Machine-learning estimates, not calculations

Fm-3m NiO(100) on P4/nmm PbBrF(001); ML-r²SCAN+rVV10; work of separation 0.48 J/m²
titanium disilicide (010) (Cmcm)/ruthenium diarsenide (001); ML-r²SCAN+rVV10 (remark: this method failed a lab check: work of separation); work of separation 3.01 J/m²
rhombohedral lanthanum aluminate (0001)/strontium dialuminate (100); ML-r²SCAN+rVV10; work of separation 2.06 J/m²
titanium(10$\bar{1}$0)/Hf$_{2}$Te(001); ML-r²SCAN+rVV10; work of separation 2.55 J/m²
P213 CoSi(111) on R-3 ScCl3(0001); ML-r²SCAN+rVV10 (remark: this method failed a lab check: work of separation); work of separation 0.89 J/m²
trinickel diselenide (10$\bar{1}$1)/nickel nitride (11$\bar{2}$1); ML-r²SCAN+rVV10; work of separation 1.98 J/m²
SrNiF$_{6}$(11$\bar{2}$0)/KErS$_{2}$(0001); ML-r²SCAN+rVV10; work of separation 0.84 J/m²
Fm-3m Ag(100) on I4/mcm RbN3(001); ML-r²SCAN+rVV10 (remark: this method failed a lab check: work of separation); work of separation 0.41 J/m²
hafnium nitride (100)/sodium(100); ML-r²SCAN+rVV10; work of separation 0.58 J/m²
Pnma TiB(001) on P21/m In6S7(001); ML-r²SCAN+rVV10 (remark: this method failed a lab check: work of separation); work of separation 2.44 J/m²
P21/m Pt6Si5(001) on Fd-3m Bi2Ir2O7(111); ML-r²SCAN+rVV10; work of separation 2.82 J/m²
Pm-3m LaPb3(100) on R-3 MnTiO3(10-14); ML-r²SCAN+rVV10 (remark: this method failed a lab check: work of separation); work of separation 1.41 J/m²
phosphorus(010)/calcium sulfate (001); ML-r²SCAN+rVV10; work of separation 0.23 J/m²
Na$_{2}$PtO$_{2}$(010)/cadmium telluride (100); ML-r²SCAN+rVV10; work of separation 0.69 J/m²
sodium(100)/Pd$_{3}$Sn(100); ML-r²SCAN+rVV10; work of separation 1.7 J/m²
tantalum dioxide (100)/BaMg$_{2}$P$_{2}$(0001); ML-r²SCAN+rVV10 (remark: this method failed a lab check: work of separation); work of separation 0.81 J/m²
diplatinum silicide (112)/Cu$_{2}$SiSe$_{3}$(010); ML-r²SCAN+rVV10 (remark: this method failed a lab check: work of separation); work of separation 1.58 J/m²
gallium(010) in contact with lithium niobate (11$\bar{2}$0); ML-r²SCAN+rVV10 (remark: this method failed a lab check: a work of adhesion's change between two substrates); work of separation 0.75 J/m²
Ti$_{3}$Se$_{4}$(10$\bar{1}$0)/lanthanum dihydride (111); ML-r²SCAN+rVV10; work of separation 1.45 J/m²
I4/m Nb4N5(100) on P63/mmc PdTe(10-11); ML-r²SCAN+rVV10; work of separation 1.79 J/m²
pentaniobium trisilicide (100)/silica(110) (I$\bar{4}$2d); ML-r²SCAN+rVV10 (remark: this method failed a lab check: work of separation); work of separation 2.22 J/m²
Cu$_{3}$Au(110)/Cu$_{2}$SiSe$_{3}$(010); ML-r²SCAN+rVV10 (remark: this method failed a lab check: work of separation); work of separation 1.62 J/m²
YPt$_{2}$(100)/protactinium(110); ML-r²SCAN+rVV10; work of separation 4.1 J/m²
P-3m1 Cs2PtC2(10-10) on Fd-3m Si(100); ML-r²SCAN+rVV10; work of separation 0.55 J/m²